Rough figures, taken from calculations and perturbed at random.

The value we adopt for the approximate HSE06+SOC segregation energy ΔE_seg vs. bulk of S substituting for Si in atomic layer 1 of the interface between amorphous Hf0.50Si0.50 and Si (site 1, coordinated by 1 Hf and 4 Si, sample 4) is -1.9 eV.
At the approximate HSE06+SOC level, the segregation energy ΔE_seg vs. bulk for the carbon interstitial at site 2 (3 Ti, 1 Ge and 4 Si neighbours) in an amorphous Ti0.50(Si,Ge)0.50 contact layer on Si0.5Ge0.5 (sample 16) is -0.72 eV.
The approximate r²SCAN (VASP, relaxed) number for the segregation energy ΔE_seg vs. bulk of the antimony dopant replacing silicon at film site 4, next to 5 Ti and 3 Si atoms, in sample 14 of an amorphous Ti0.50Si0.50 contact to silicon is 0.34 eV.
For reference, the approximate HSE06+SOC segregation energy ΔE_seg vs. bulk for As for Si in plane 5 (site 1, with 4 Si as neighbours) at a contact of amorphous Ti0.50Si0.50 on Si, sample 14 is -0.4 eV.
This section concerns As substituting for Si in plane 4 (site 2, 4 Si neighbors) at the a-Co0.50Si0.50/Si interface, sample 2, whose segregation energy ΔE_seg vs. bulk in approximate HSE06+SOC is about -0.83 eV.
Property: segregation energy ΔE_seg vs. bulk; system: a-Ti0.50(Si,Ge)0.50/Si0.5Ge0.5 interface model 7 with As_Ge in plane 1 (site 2, first shell of 2 Ge and 2 Si); approximate HSE06+SOC value: -0.78 eV.
For reference, the approximate HSE06+SOC segregation energy ΔE_seg vs. bulk for tin incorporated interstitially in an amorphous Ti0.50Si0.50 film contacting Si (site 1 of sample 23, with 4 titanium and 5 silicon neighbors) is -0.2 eV.
In the approximate HSE06 (VASP, unrelaxed) description of the Al_Si defect with 1 Ti and 4 Si in its coordination shell at site 5 in plane 1 of the Si/a-Ti0.50Si0.50 junction (wide sample 6), the segregation energy ΔE_seg vs. bulk is -1.4 eV.
The segregation energy ΔE_seg vs. bulk for In for Si in plane 3 (site 1, with 4 Si as neighbours) at a contact of amorphous Ti0.50Si0.50 on Si, sample 3, according to approximate r²SCAN (VASP, relaxed), is about -1.22 eV.
